Machine-learning estimates, not calculations

cubic Rb2PtCl6(111) on rhombohedral InSe(0001); surrogate r²SCAN+rVV10; work of separation W_sep 0.24 J/m^2
I4/mmm WSi2(001) on Pnma Ni2Si(001); surrogate r²SCAN+rVV10; work of separation W_sep 3.79 J/m^2
cubic TiN(100) on hexagonal TaS2(0001); surrogate r²SCAN+rVV10; work of separation W_sep 1.68 J/m^2
Pa-3 CuS2(110) on Fddd Ag2SO4(011); surrogate r²SCAN+rVV10 (remark: this method failed a lab check: work of separation); work of separation W_sep 0.93 J/m^2
rutile IrO2(100) on triclinic CaGe2O5(010); surrogate r²SCAN+rVV10 (remark: this method failed a lab check: work of separation); work of separation W_sep 1.62 J/m^2
Pm-3m ScAl3(111) on P6222 NbGe2(0001); surrogate r²SCAN+rVV10; work of separation W_sep 3.01 J/m^2
trigonal Ta2C(0001) on orthorhombic Ti6Ge5(010); surrogate r²SCAN+rVV10; work of separation W_sep 4.27 J/m^2
Al(001) on LiYF4(112) (scheelite structure); surrogate r²SCAN+rVV10 (remark: this method failed a lab check: a work of adhesion's change between two substrates); work of separation W_sep 0.34 J/m^2
Fd-3m Si(100) on P-4m2 AlInP2(112) [zincblende (110)]; surrogate r²SCAN+rVV10; work of separation W_sep 1.53 J/m^2
D03 Fe3Si(100) on tetragonal ZrH2(101); surrogate r²SCAN+rVV10; work of separation W_sep 2.96 J/m^2
fcc Au(111) on rhombohedral YOF(01-12); surrogate r²SCAN+rVV10 (remark: this method failed a lab check: work of separation); work of separation W_sep 0.61 J/m^2
Cmcm TiSi2(001) on Pm-3m HoMg(100); surrogate r²SCAN+rVV10; work of separation W_sep 2.66 J/m^2
cubic NiMnSb(110) on cubic BeS(110); surrogate r²SCAN+rVV10 (remark: this method failed a lab check: work of separation); work of separation W_sep 0.72 J/m^2
orthorhombic InS(101) on hexagonal K3Sb(0001); surrogate r²SCAN+rVV10; work of separation W_sep 0.9 J/m^2
Bi(0001) on BeAl2O4(101) (olivine structure); surrogate r²SCAN+rVV10 (remark: this method failed a lab check: a work of adhesion's change between two substrates); work of separation W_sep 0.46 J/m^2
R-3c Ti2O3(01-12) on P21/m TaSe3(001); surrogate r²SCAN+rVV10; work of separation W_sep 1.3 J/m^2
cubic Co2MnSi(110) on hexagonal Hf(0001); surrogate r²SCAN+rVV10; work of separation W_sep 4.43 J/m^2
α2-Ti3Al(10-10) on tetragonal ZrSiSe(001); surrogate r²SCAN+rVV10; work of separation W_sep 1.91 J/m^2
Pd(001)/AlN(10−10); surrogate r²SCAN+rVV10 (remark: this method failed its lab check); work of separation W_sep 2.84 J/m^2
tetragonal Nb21S8(100) on body-centered tetragonal In(101); surrogate r²SCAN+rVV10; work of separation W_sep 2.14 J/m^2
orthorhombic Cu2GeTe3(121) on cubic NiAl(111); surrogate r²SCAN+rVV10; work of separation W_sep 2.18 J/m^2
rock-salt HoAs(100) on WC-type ZrTe(11-20); surrogate r²SCAN+rVV10; work of separation W_sep 1.17 J/m^2
Pm-3m HoRh(100) on P4/nmm BaHCl(001); surrogate r²SCAN+rVV10 (remark: this method failed a lab check: work of separation); work of separation W_sep 0.67 J/m^2
Pnnm PtGe2(101) on Fm-3m NiSi2(111); surrogate r²SCAN+rVV10; work of separation W_sep 2.1 J/m^2